Predictions of a model fitted to DFT (not simulated directly)

LiYSe2 in R-3m | ML-r²SCAN | ε∞ 5.99
Cs2 P4 Sc2 Se14 Sn1 in Pca2_1, #29 | ML-r2SCAN and r2SCAN+rVV10 | ε∞ 5.92
Mn1 O7 Sb1 Y2 in C2/m, #12 | ML-r2SCANh | ε∞ 4.33
Mg1 Se3 Zr1 in R3c, #161 | ML-r²SCAN | optical dielectric constant calculated with r2SCAN 9.4
Mg1 Mo1 O6 Y2 in P2_1/c, #14 | ML-r2SCAN+U and HSE06 | ε∞ 4.37
Li3Al4In3Te16 in P-4m2 | ML-r2SCAN and r2SCAN+rVV10 | ε∞ 8.5
Ge1 Na1 O6 Sb1 Sr1 in F-43m, #216 | ML-r²SCAN | optical dielectric constant calculated with r2SCAN 4.05
Br6 Ca1 Th1 in Pmmm, #47 | ML-HSE06 | ε∞ 3.77